Machine-learning estimates (not simulated directly)

ML-HSE06 predicts that amorphous Si87Sr9Y4 oxide (remark: a learned potential made the glass) has an estimated band gap Eg including band-tail states of 5.71 eV.

ML-HSE06 predicts that amorphous Ta56S22Al22 oxide (remark: a learned potential made the glass) has an estimated band gap Eg including band-tail states of 4.72 eV.

ML-r2SCAN predicts that amorphous Si44Ta38Al18 oxynitride with 7% N (remark: a learned potential made the glass) has an estimated band gap Eg including band-tail states of 3.24 eV.

ML-HSE06 gives amorphous Si74Mg26 oxide (remark: a learned potential made the glass) an estimated band gap Eg including band-tail states of 5.58 eV.

ML-HSE06 predicts that amorphous As17Ge18Se21Te44 (remark: a learned potential made the glass) has an estimated bandgap without tail states of 1.55 eV.

ML-r2SCAN predicts that amorphous Si0.65Ta0.3Y0.05O2.125 (remark: a learned potential made the glass) has an estimated band gap Eg including band-tail states of 4.05 eV.

ML-HSE06 gives amorphous Si0.77Y0.13Al0.1OxNy (N/(N+O) = 0.12) (remark: a learned potential made the glass) an estimated band gap Eg including band-tail states of 5.03 eV.

ML-r2SCAN gives amorphous Y0.43Si0.43La0.14O1.715 (remark: a learned potential made the glass) an estimated band gap Eg including band-tail states of 4.54 eV.

ML-r2SCAN+D3 gives amorphous Ga8Se85Te7 (remark: a learned potential made the glass) an estimated bandgap without tail states of 1.33 eV.

ML-HSE06 gives amorphous S67Se12Si21 (remark: a learned potential made the glass) an estimated bandgap without tail states of 3.32 eV.

ML-HSE06 predicts that amorphous Sb41Se59 (remark: a learned potential made the glass) has an estimated bandgap without tail states of 1.76 eV.

ML-HSE06 predicts that amorphous Ge10As23S35Te32 (remark: a learned potential made the glass) has an estimated bandgap without tail states of 1.87 eV.